Task: estimate the ML-r2SCAN meta-GGA result for BaPt2O6 (P-31m).
Answer: predicted energy band gap 0.00 eV

Q: What does ML-r2SCAN meta-GGA give for a (011) slab of SrAl2S4 (Fddd)?
A: The E_vac − E_VBM is 6.43 eV.

Q: What does ML-r²SCAN+rVV10 give for amorphous calcium gallium indium aluminum oxide (Ga/(Ca+Ga+In+Al) = 0.22, In/(Ca+Ga+In+Al) = 0.11, Al/(Ca+Ga+In+Al) = 0.1) (remark: a learned potential made the glass)?
A: The modulus of elasticity is 83 GPa.

Q: What does ML-r2SCAN meta-GGA give for Be6Al6ZnGeP12 (Cm)?
A: The static relative permittivity is 10.1.

Task: estimate the ML-r²SCAN+rVV10 result for a-HfYON (26.7 at.% Hf, 13.7 at.% Y, 31 at.% O and 28.6 at.% N) (remark: a learned potential made the glass).
Answer: modulus of elasticity 138 GPa

Task: estimate the ML-r²SCAN+rVV10 result for Rb2Li2ZrS4 (C2/m).
Answer: predicted energy band gap 1.61 eV

Q: What does ML-r2SCAN meta-GGA give for a (110) slab of WPd7 (Fm-3m)?
A: The surface energy γ is 1.83 J/m^2.

Q: What does ML-r2SCAN meta-GGA give for LaSn2 (P6_3/mmc)?
A: The shear elastic modulus is 22.6 GPa.